Rough figures, taken from calculations and perturbed at random

4H-SiC [P63mc], F atom at an interstitial site beside a Cl_C substitution by approximate HSE06 → ε(+1/0) above the valence band maximum 2.18 eV